Q: What does ML-r2SCAN+rVV10 shifted to the HSE06 gap give for triclinic H₃₁C₂₈N₂Cl₃O₈ (P-1, no. 2)?
A: The Abbe number is 20.8.